# ML estimates for real and hypothetical materials (not simulated directly)

ML-r2SCAN+rVV10 run on ZnIn2S4 in I-4 finished: static dielectric constant = 9.0
ML-r2SCAN and r2SCAN+rVV10 run on Cs2K2Al3GaCl16 in P-1 finished: static dielectric constant = 5.25
ML-r2SCAN and r2SCAN+rVV10 run on GaAlTe3 in Cc finished: static dielectric constant = 11.5
ML-r2SCAN and r2SCAN+rVV10 run on CdCs4I6 in P4/mnc finished: static dielectric constant = 6.48
ML-r2SCAN and r2SCAN+rVV10 run on Ni2N5O5·2H2O in C2/c finished: static dielectric constant = 5.83
ML-r2SCAN and r2SCAN+rVV10 run on In4GeS4 in Cc finished: static dielectric constant = 24.1
ML-r2SCAN+U and HSE06 run on HfFe2SiF12 in R3 finished: static dielectric constant = 5.61
ML-r2SCAN run on Ga2(MoO4)3 in C2/c finished: static dielectric constant = 8.5
ML-r2SCAN run on LaZnInS3 in Pnma finished: static dielectric constant = 27.4
ML-r2SCAN run on ZnGaAlO4 in Cmcm finished: static dielectric constant = 10.4
ML-r2SCAN and r2SCAN+rVV10 run on Hg2Cd2ZnTe5 in Cm finished: static dielectric constant = 14.7
ML-r2SCAN run on Mg8Sc7FeO20 in P-4 finished: static dielectric constant = 14.4
ML-r2SCAN+U, with HSE06's ε∞ run on Mg2CoTeO6 in R-3 finished: static dielectric constant = 9.7
ML-r2SCAN run on K2Mg3Mo6O16 in P-3m1 finished: static dielectric constant = 11.5
ML-r2SCAN+U and PBEsol+U run on K3Ni2SbO6 in P6_322 finished: static dielectric constant = 9.5
ML-r2SCAN run on ZnCdF4 in P-1 finished: static dielectric constant = 8.6